cubic Li2Se (111)/hexagonal InGaO3 (0001) / ML-r2SCAN+rVV10 (remark: this method failed a lab check) / work of separation: 0.67 J m⁻²
tetragonal YSi2 (101)/trigonal ZrSe2 (0001) / ML-r2SCAN+rVV10 (remark: this method failed a lab check) / work of separation: 0.91 J m⁻²
cubic CaS (100)/tetragonal CuGaSe2 (110) / ML-r2SCAN+rVV10 (remark: this method failed a lab check) / work of separation: 0.45 J m⁻²
hexagonal CaAgP (0001)/hexagonal MoSe2 (0001) / ML-r2SCAN+rVV10 (remark: this method failed a lab check) / work of separation: 0.60 J m⁻²